VRh15Ge4 in P4/mmm, (115) surface by ML-DFT (r2SCAN) → adsorption energy of H2O by r2SCAN -0.69 eV
(311) Mn₂ZrHf₂ surface in Cmmm, no. 65 by an ML model of the study of adsorption in HSE06+D4 (starting from r²SCAN's structures) → adsorption energy of OH by HSE06+D4 -2.46 eV